Machine-learning estimates, not calculations

Task: estimate the ML-r2SCAN+rVV10 result for Pnnm CrB4(101) on Fm-3m Co2MnGa(100).
Answer: work per unit area to separate the interface into two free surfaces 4.64 J m⁻²

Task: estimate the ML-r2SCAN+rVV10 result for 4H SiC(0001)B covered by cubic PrHg(111) (remark: this method failed a lab check: work of separation).
Answer: work per unit area to separate the interface into two free surfaces 3.36 J m⁻²

Task: estimate the ML-r2SCAN+rVV10 result for Mo-terminated Mo3Si(110) covered by Ta(110) (remark: this method has passed no lab check, and failed one on pairs that react).
Answer: reversible work per unit area to separate the interface into two free surfaces 4.87 J m⁻²

Q: What does ML-r2SCAN+rVV10 give for hexagonal TaSi2(10-11) covered by orthorhombic Pd2B(010)?
A: The work per unit area to separate the interface into two free surfaces is 2.96 J m⁻².

Task: estimate the ML-r2SCAN+rVV10 result for Ti-terminated Ti2SnC(0001) covered by Sr(001) (remark: this method has passed no lab check, and failed one on pairs that react).
Answer: reversible work per unit area to separate the interface into two free surfaces 1.61 J m⁻²

Task: estimate the ML-r2SCAN+rVV10 result for Pnma Ca2SiO4(010) on Fm-3m ZrO2(110).
Answer: work per unit area to separate the interface into two free surfaces 1.65 J m⁻²

Task: estimate the ML-r2SCAN+rVV10 result for orthorhombic ScAlO3(001) covered by orthorhombic GdAlO3(001).
Answer: work per unit area to separate the interface into two free surfaces 3.55 J m⁻²

Task: estimate the ML-r2SCAN+rVV10 result for tetragonal Y2BiO2(103) covered by trigonal Ag2F(01-11).
Answer: work per unit area to separate the interface into two free surfaces 1.79 J m⁻²